Machine-learning estimates, not calculations

Task: estimate the estimated hybrid DFT (HSE06) result for a defect pair of interstitial F and a W substitutional on Ge (Fᵢ–W_Ge) in argutite (GeO₂).
Answer: binding energy (positive if they attract) (W_Ge(+2) + F_i(-1) → W_Ge–F_i(+1)) 1.2 eV